Output of a DFT surrogate for materials that may not exist.

When Lu0.6Si0.4O1.7 on top of Si is calculated with ML-r2SCAN with hybrid band edges, after melting in r2SCAN (remark: this method failed a lab check), the electron barrier height is 2.05 eV.
We ran ML-r2SCAN with HSE06 band edges on the V4As3/Si(111) metal-semiconductor junction, with segregated Bi (remark: this method failed a lab check) and found that its Φ_Bn is 0.39 eV.